Values estimated by a neural network for possibly hypothetical materials (not simulated directly).

ML-r2SCAN run on As₃In₅ [#25] finished: interband part of Im ε(ω) at a photon energy of 5 eV = 7.04
ML-r2SCAN run on Ti₃AlC₄ [#139] finished: interband part of Im ε(ω) at a photon energy of 5 eV = 9.5
ML-r2SCAN run on Mg₃Cu₄Sn₃Pd₂Pt₂ [#115] finished: interband part of Im ε(ω) at a photon energy of 5 eV = 6.32
ML-r2SCAN run on SrLaPt₂ [#123] finished: interband part of Im ε(ω) at a photon energy of 5 eV = 7.99
ML-r2SCAN run on Mg₂Zr₃Co₄NiRu₅ [#47] finished: interband part of Im ε(ω) at a photon energy of 5 eV = 9.8
ML-r2SCAN+rVV10 run on Sr₄SbSe [#123] finished: interband part of Im ε(ω) at a photon energy of 5 eV = 5.54
ML-r2SCAN run on MgPd₆Te [#123] finished: interband part of Im ε(ω) at a photon energy of 5 eV = 5.61
ML-r2SCAN run on Rh2Co2Zn [P4/mbm] finished: interband part of Im ε(ω) at a photon energy of 5 eV = 6.02
ML-r2SCAN run on GaGeSb2Mo2 [P2/m] finished: interband part of Im ε(ω) at a photon energy of 5 eV = 16.7
ML-r2SCAN run on Ba₂MgCu₂Zn [#72] finished: interband part of Im ε(ω) at a photon energy of 5 eV = 2.69
ML-r2SCAN run on La₂IrGa₃Al₄ [#115] finished: interband part of Im ε(ω) at a photon energy of 5 eV = 9.1
ML-r2SCAN+rVV10 run on BaCaPdHg [#160] finished: interband part of Im ε(ω) at a photon energy of 5 eV = 3.11